SrCaF4 (space group P4/mmm) by ML-DFT-r2SCAN => max. phononic bandgap width 0 cm^-1
Ba₆SeO₅ (space group C2/m) by ML-r²SCAN+rVV10 => max. phononic bandgap width 4 cm^-1
K₂WS₄ (space group Pnma) by ML-r²SCAN+rVV10 => max. phononic bandgap width 271 cm^-1
ordered Na₃Sb₀.₅P₀.₅ (space group P6̄m2) by ML-r²SCAN+rVV10 => max. phononic bandgap width 1 cm^-1
Y2Ir3Si (space group P63/mmc) by ML-DFT-r2SCAN => max. phononic bandgap width 50 cm^-1
Hg₃BeS₄ (space group P4̄3m) by ML-r²SCAN+rVV10 => max. phononic bandgap width 141 cm^-1
Ag₂CuAlS₄ (space group I4̄) by ML-DFT-r2SCAN => max. phononic bandgap width 85 cm^-1
Ge₂Si (space group P4₂/mnm) by ML-DFT-r2SCAN => max. phononic bandgap width 35 cm^-1
Ba₂Y(CO₃)₂Cl₃ (space group Pbcn) by ML-DFT-r2SCAN => max. phononic bandgap width 353 cm^-1
TlSbO₃ (space group Pnma) by ML-r²SCAN+rVV10 => max. phononic bandgap width 32 cm^-1
Zr₆CuBi₂ (space group P6̄2m) by ML-DFT-r2SCAN => max. phononic bandgap width 3 cm^-1
HfTeSe4 (space group P2/m) by ML-r²SCAN+rVV10 => max. phononic bandgap width 0 cm^-1
Zr₃B (space group Pnma) by ML-DFT-r2SCAN => max. phononic bandgap width 152 cm^-1
Ac5Ru2O12 (space group C2/m) by ML-DFT-r2SCAN => max. phononic bandgap width 2 cm^-1
FeNiSeS (space group P6₃/mmc) by ML-r²SCAN+rVV10 => max. phononic bandgap width 22 cm^-1
Ge₃SbP₂ (space group C2/m) by ML-r²SCAN+rVV10 => max. phononic bandgap width 29 cm^-1